These calculated values have been blurred a little, so none is exact

| Formula | Space group | System | Functional | Remark | -2/-4 ionization level above the VBM [eV] |
|---|---|---|---|---|---|
| α-Al2O3 | R-3c | substitutional Si on the Al site immediately neighbouring the Mg-on-Al substitution | approximate HSE06 | some electrons of Mg_Al–Si_Al(-4) may be the host's own | 7.61 |